Within ML-r²SCAN, CaGe$_{4}$Na$_{3}$Si$_{6}$Zn$_{2}$ (space group #62) is found to have a position of the lowest plasmon resonance of 14.3 eV.

Ta3WTi8 (space group P3m1) was studied in ML-r²SCAN, where its position of the lowest plasmon resonance equals 14.7 eV.

Within ML-r²SCAN, BaCa$_{2}$Pt (space group #63) is found to have a position of the lowest plasmon resonance of 7.8 eV.

Within ML-r²SCAN, Mg4Ni5In4 (space group R3m) is found to have a position of the lowest plasmon resonance of 12.7 eV.

Mn10Ni11S14 (space group Amm2) was studied in ML-r²SCAN, where its position of the lowest plasmon resonance equals 20.1 eV.

Within ML-r²SCAN, Al$_{6}$C$_{3}$Hf$_{8}$N$_{3}$ (space group #174) is found to have a position of the lowest plasmon resonance of 18.1 eV.

Within ML-r²SCAN, AgBa$_{2}$In$_{4}$Zn$_{3}$ (space group #115) is found to have a position of the lowest plasmon resonance of 10.3 eV.

Within ML-r²SCAN, Ba6Rh2Au (space group P-42m) is found to have a position of the lowest plasmon resonance of 6.6 eV.

Within ML-r²SCAN, Sr2Au4Zn2Ag (space group I4/mmm) is found to have a position of the lowest plasmon resonance of 9.4 eV.

Rh$_{2}$Se$_{3}$Sr (space group #63) was studied in ML-r²SCAN, where its position of the lowest plasmon resonance equals 15.9 eV.

Within ML-r²SCAN, Pt$_{5}$SnY$_{6}$ (space group #10) is found to have a position of the lowest plasmon resonance of 12.3 eV.

CoIn$_{4}$Sr (space group #51) was studied in ML-r²SCAN, where its position of the lowest plasmon resonance equals 11.9 eV.

Within ML-r²SCAN, CuMo$_{9}$Os$_{2}$Ti$_{12}$ (space group #129) is found to have a position of the lowest plasmon resonance of 11.1 eV.

SrNi2C2Sb (space group I4/mmm) was studied in ML-r²SCAN, where its position of the lowest plasmon resonance equals 13.8 eV.

Within ML-r²SCAN, Au$_{5}$CaMnPd$_{10}$ (space group #13) is found to have a position of the lowest plasmon resonance of 16.6 eV.

Within ML-r²SCAN, Tl12Sb (space group Im-3) is found to have a position of the lowest plasmon resonance of 9.6 eV.